Values estimated by a neural network for materials that may not exist (not calculations)

[ML-r²SCAN+rVV10] melt-quenched amorphous Sn₀.₄₉Zn₀.₂₇Ga₀.₂₄O₁.₆₁ (remark: a learned potential made the glass): density ρ = 6.1 g/cm3
[ML-r²SCAN+rVV10] amorphous Zn61W29Ga10 oxide (remark: a learned potential made the glass): density ρ = 5.9 g/cm3
[ML-r²SCAN+rVV10] melt-quenched amorphous Sc₃₄Se₃₈Te₂₈ (remark: a learned potential made the glass): density ρ = 4.7 g/cm3
[ML-r²SCAN+rVV10] amorphous Ta73Al24Ga3 oxide (remark: a learned potential made the glass): density ρ = 6.7 g/cm3
[ML-r²SCAN+rVV10] melt-quenched amorphous S₂₉Se₄₀Ti₃₁ (remark: a learned potential made the glass): density ρ = 4.0 g/cm3
[ML-DFT-r2SCAN] a-B₂₀Co₁₈Ta₆₂ (remark: a learned potential made the glass): density ρ = 14.6 g/cm3
[ML-DFT-r2SCAN] amorphous Co70P23B7 (remark: a learned potential made the glass): density ρ = 7.8 g/cm3
[ML-r²SCAN+rVV10] amorphous W56Mo44 oxynitride with 22% N (remark: a learned potential made the glass): density ρ = 6.0 g/cm3